Rough figures, taken from calculations and perturbed at random

* HfO2 (space group Pca21), Sc on Hf's site next to Sr on Hf's site: approximate HSE06 association energy (neutral pair from neutral constituents, isolated defects minus complex) 0.78 eV